Estimated by a model fitted to DFT

At the ML-r²SCAN+rVV10 level, WN(10-12) (P-6m2) deposited on Ti4O5(100) (I4/m) shows an interfacial work of separation of 3.74 J m⁻². According to ML-r²SCAN+rVV10, Os(0001) (P6_3/mmc) deposited on NbO(100) (Pm-3m) has an interfacial work of separation of 5.06 J m⁻². At the ML-r²SCAN+rVV10 level, P42/mnm SnO2(110) on I-42m Cu2CdSnTe4(101) shows an interfacial work of separation of 1.07 J m⁻². At the ML-r²SCAN+rVV10 level, YGe(010) (Cmcm) deposited on MgPd(110) (Pm-3m) shows an interfacial work of separation of 2.13 J m⁻². According to ML-r²SCAN+rVV10, TiSi(001) (Pnma) deposited on C(0001) (P6_3/mmc) has an interfacial work of separation of 0.52 J m⁻². At the ML-r²SCAN+rVV10 level, V(110) (Im-3m) deposited on Gd2O3(110) (Ia-3) (remark: this method failed a lab check: work of separation) shows an interfacial work of separation of 2.65 J m⁻². According to ML-r²SCAN+rVV10, NiB(111) (Cmcm) deposited on HfS2(0001) (P-3m1) (remark: this method failed a lab check: work of separation) has an interfacial work of separation of 0.44 J m⁻². At the ML-r²SCAN+rVV10 level, LuMg(110) (Pm-3m) deposited on YF3(111) (Pnma) (remark: this method failed a lab check: work of separation) shows an interfacial work of separation of 1.25 J m⁻². At the ML-r²SCAN+rVV10 level, SrGd2O4(001) (Pnma) deposited on ScAlN2(110) (Pmc2_1) [wurtzite (10-10)] shows an interfacial work of separation of 1.69 J m⁻². According to ML-r²SCAN+rVV10, Zn3P2(001) (P4_2/nmc) deposited on SrO(100) (Fm-3m) has an interfacial work of separation of 0.78 J m⁻². According to ML-r²SCAN+rVV10, Fm-3m Co2MnSi(211) on I41/amd YSi2(001) has an interfacial work of separation of 3.45 J m⁻². At the ML-r²SCAN+rVV10 level, HfO2(001) (P4_2/nmc) deposited on Sr4P2O(001) (I4/mmm) shows an interfacial work of separation of 1.34 J m⁻². According to ML-r²SCAN+rVV10, I4/mmm In(001) on Pm-3m FeNi3(100) has an interfacial work of separation of 2.72 J m⁻². At the ML-r²SCAN+rVV10 level, HfRu(111) (Pm-3m) deposited on NiGe(101) (Pnma) shows an interfacial work of separation of 4.1 J m⁻². According to ML-r²SCAN+rVV10, Ti5Se4(110) (I4/m) deposited on Ca2GeO4(100) (Pnma) (remark: this method failed a lab check: work of separation) has an interfacial work of separation of 0.97 J m⁻². According to ML-r²SCAN+rVV10, PdTe2(0001) (P-3m1) deposited on Mg(10-11) (P6_3/mmc) has an interfacial work of separation of 1.4 J m⁻². At the ML-r²SCAN+rVV10 level, Pa(101) (I4/mmm) deposited on TaMoN(001) (P4/nmm) shows an interfacial work of separation of 3.52 J m⁻². According to ML-r²SCAN+rVV10, NdPt2(110) (Fd-3m) deposited on CaZrO3(100) (Pnma) (remark: this method failed a lab check: work of separation) has an interfacial work of separation of 1.78 J m⁻². At the ML-r²SCAN+rVV10 level, KTbS2(10-14) (R-3m) deposited on LaCuOSe(100) (P4/nmm) shows an interfacial work of separation of 1.03 J m⁻². At the ML-r²SCAN+rVV10 level, SrRuO3(010) (Pnma) deposited on ZnAl2O4(100) (Fd-3m) (remark: this method failed a lab check: work of separation) shows an interfacial work of separation of 2.29 J m⁻². According to ML-r²SCAN+rVV10, Fm-3m RbCl(100) on P21/c TaON(11-1) has an interfacial work of separation of 0.44 J m⁻². At the ML-r²SCAN+rVV10 level, La2O3(0001) (P-3m1) deposited on TlBiTe2(0001) (R-3m) shows an interfacial work of separation of 0.22 J m⁻². At the ML-r²SCAN+rVV10 level, ZrTe2(0001) (P-3m1) deposited on NbSe2(0001) (P6_3/mmc) shows an interfacial work of separation of 0.32 J m⁻². At the ML-r²SCAN+rVV10 level, P4/mbm Nb3B2(111) on Fm-3m SrS(100) (remark: this method failed a lab check: work of separation) shows an interfacial work of separation of 1.59 J m⁻². At the ML-r²SCAN+rVV10 level, ErSb(100) (Fm-3m) deposited on AlB2(10-12) (P6/mmm) shows an interfacial work of separation of 1.63 J m⁻². According to ML-r²SCAN+rVV10, La2Hf2O7(110) (Fd-3m) deposited on SrNb2O6(010) (P2_1/c) has an interfacial work of separation of 1.42 J m⁻². At the ML-r²SCAN+rVV10 level, YSi(001) (Cmcm) deposited on Sr(10-11) (P6_3/mmc) shows an interfacial work of separation of 1.26 J m⁻². At the ML-r²SCAN+rVV10 level, Ag3Sn(021) (Pmmn) deposited on TaN(10-11) (P-6m2) shows an interfacial work of separation of 2.72 J m⁻². According to ML-r²SCAN+rVV10, TiSi2(001) (Fddd) deposited on GaAs(111)A (F-43m) (remark: this method failed a lab check: work of separation) has an interfacial work of separation of 1.45 J m⁻². At the ML-r²SCAN+rVV10 level, the PdCoO2(01−12)–Al(111) interface (remark: this method has passed no lab check, and failed one on pairs that react) shows an interfacial work of separation of 2.57 J m⁻². At the ML-r²SCAN+rVV10 level, Pnma PtSi(011) on P-6m2 MoC(10-10) shows an interfacial work of separation of 2.64 J m⁻². According to ML-r²SCAN+rVV10, Ho2O2Se(0001) (P-3m1) deposited on BAs(111)B (F-43m) has an interfacial work of separation of 1.4 J m⁻².